# Predictions of a model fitted to DFT for materials that may not exist

Task: estimate the ML-HSE06 hybrid DFT result for Ra3Sb2S8 (space group R-3c).
Answer: ε_∞ 4.88

Q: What does ML-HSE06 hybrid DFT give for the (11-20) surface of In3AsS3 (space group R3m) (from the bulk band edges)?
A: The valence band maximum below the vacuum level is 5.99 eV.